ML estimates for known or invented materials:

* LaAs3O9 (No. 11), point defect As_La: ML-HSE06 (remark: further charges may be stable) transition level below conduction band (0/-1) 1.41 eV
* SiSb4Se8 (F-43m), Ge on Sb's site: ML-r2SCAN+rVV10 with HSE06 band edges (remark: further charges may be stable) transition level below conduction band (0/-1) 0.61 eV
* HgCu2SiTe3S (No. 8), point defect N_S: ML-DD-RSH-CAM (remark: further charges may be stable) transition level below conduction band (0/-1) 0.81 eV
* SrO2 (C2/c), N on O's site: ML-r2SCAN with HSE06 band edges (remark: further charges may be stable) transition level below conduction band (0/-1) 2.08 eV
* Ga3InN4 (No. 8), vanadium replacing In: ML-HSE06 (remark: further charges may be stable) transition level below conduction band (0/-1) 0.01 eV
* Sb2TeSe2 (No. 160), point defect N_Se: ML-HSE06 (remark: further charges may be stable) transition level below conduction band (0/-1) 0.68 eV
* GaBeTe2 (No. 122), point defect Mg_Ga: ML-r2SCAN+rVV10 with HSE06 band edges (remark: further charges may be stable) transition level below conduction band (0/-1) 1.40 eV
* K6Na3AlSb4 (P63/mmc), I on Sb's site: ML-HSE06 (remark: further charges may be stable) transition level below conduction band (0/-1) 0.01 eV
* SrTe (Fm-3m), N on Te's site: ML-r2SCAN+rVV10 with HSE06 band edges (remark: further charges may be stable) transition level below conduction band (0/-1) 1.44 eV
* Ti2Pt2SnSi (Pm), Mn on Si's site: ML-r2SCAN with HSE06 band edges (remark: further charges may be stable) transition level below conduction band (0/-1) 0.97 eV
* InF3 (No. 167), point defect V_F: ML-HSE06 (remark: further charges may be stable) transition level below conduction band (0/-1) 1.00 eV
* CuHf2CdO6 (No. 65), point defect V_Cu: ML-HSE06 (remark: further charges may be stable) transition level below conduction band (0/-1) 2.34 eV
* BaCaHf2O6 (No. 150), point defect O_i: ML-HSE06 (remark: further charges may be stable) transition level below conduction band (0/-1) 3.22 eV
* CuSrTeF (No. 129), point defect Li_Sr: ML-DD-RSH-CAM (remark: further charges may be stable) transition level below conduction band (0/-1) 2.60 eV
* AlYBa2S5 (No. 36), point defect V_Al: ML-DD-RSH-CAM (remark: further charges may be stable) transition level below conduction band (0/-1) 2.11 eV
* CuP2Se (No. 61), point defect C_Se: ML-HSE06 (remark: further charges may be stable) transition level below conduction band (0/-1) 0.67 eV
* AlLiSiTeO3 (No. 5), point defect Fe_Li: ML-HSE06 (remark: further charges may be stable) transition level below conduction band (0/-1) 0.22 eV
* GaPSe4 (No. 82), point defect Si_P: ML-r2SCAN+rVV10 with HSE06 band edges (remark: further charges may be stable) transition level below conduction band (0/-1) 2.07 eV
* Ga2Se2S (No. 109), point defect Se_Ga: ML-HSE06 (remark: further charges may be stable) transition level below conduction band (0/-1) 1.81 eV
* BiSnPt2HfLu (No. 115), point defect V_Bi: ML-HSE06 (remark: further charges may be stable) transition level below conduction band (0/-1) 0.31 eV
* ZnGeSiO5 (Pcca), Si on Ge's site: ML-HSE06 (remark: further charges may be stable) transition level below conduction band (0/-1) 0.15 eV
* CdSiSb2 (I-42d), Al on Si's site: ML-HSE06 (remark: further charges may be stable) transition level below conduction band (0/-1) 0.93 eV
* AgZnBSe3 (C2221), Cl on Se's site: ML-r2SCAN+rVV10 with HSE06 band edges (remark: further charges may be stable) transition level below conduction band (0/-1) 0.35 eV
* BaCa2Si3O9 (P-1), Li on Ca's site: ML-r2SCAN with HSE06 band edges (remark: further charges may be stable) transition level below conduction band (0/-1) 5.21 eV
* SnMgN2 (No. 122), point defect C_N: ML-r2SCAN with HSE06 band edges (remark: further charges may be stable) transition level below conduction band (0/-1) 0.41 eV
* YLaO3 (No. 148), point defect Li_La: ML-r2SCAN with HSE06 band edges (remark: further charges may be stable) transition level below conduction band (0/-1) 4.49 eV
* Ce2BiH3 (C2/m), Ti on Ce's site: ML-HSE06 (remark: further charges may be stable) transition level below conduction band (0/-1) 0.28 eV
* Zn3HgTe4 (P-43m), Li on Zn's site: ML-HSE06 (remark: further charges may be stable) transition level below conduction band (0/-1) 1.47 eV
* Ga8SbP7 (No. 216), point defect C_Sb: ML-r2SCAN with HSE06 band edges (remark: further charges may be stable) transition level below conduction band (0/-1) 1.54 eV
* SiPSe (No. 52), point defect F_Se: ML-r2SCAN+rVV10 with HSE06 band edges (remark: further charges may be stable) transition level below conduction band (0/-1) 1.10 eV
* Ge3TeSe2 (No. 156), point defect Zr_Ge: ML-HSE06 (remark: further charges may be stable) transition level below conduction band (0/-1) 0.09 eV
* Cd4ZnBeSr4S10 (No. 119), point defect S_i: ML-r2SCAN with HSE06 band edges (remark: further charges may be stable) transition level below conduction band (0/-1) 0.89 eV